Predictions of a model fitted to DFT for materials that may not exist.

ML-r2SCAN run on hexagonal HfPdB [P-62m] finished: highest phonon frequency = 599 cm-1
ML-r2SCAN run on orthorhombic Mg3O2Se [Cmcm] finished: highest phonon frequency = 702 cm-1
ML-r2SCAN run on Mg3Be4Te7 [P21] finished: highest phonon frequency = 484 cm-1
ML-r2SCAN run on trigonal La6ZnGe2S14 [P3] finished: highest phonon frequency = 431 cm-1
ML-r2SCAN+U run on triclinic BiSiMoO6 [P1] finished: highest phonon frequency = 995 cm-1
ML-r2SCAN run on AgGaCO4 [I-4] finished: highest phonon frequency = 1391 cm-1
ML-r2SCAN+U run on Mn2CrMo3SeO12 [P4mm] finished: highest phonon frequency = 876 cm-1
ML-r2SCAN run on Mo5Sb4 [I4/m] finished: highest phonon frequency = 262 cm-1
ML-r2SCAN run on cubic YV2Al20 [Fd-3m] finished: highest phonon frequency = 426 cm-1
ML-r2SCAN+rVV10 run on orthorhombic CaCl2 [Pnnm] finished: highest phonon frequency = 316 cm-1
ML-r2SCAN+U run on orthorhombic Ca4V2O9 [I222] finished: highest phonon frequency = 887 cm-1
ML-r2SCAN run on orthorhombic K3Ba2BiO6 [Fddd] finished: highest phonon frequency = 510 cm-1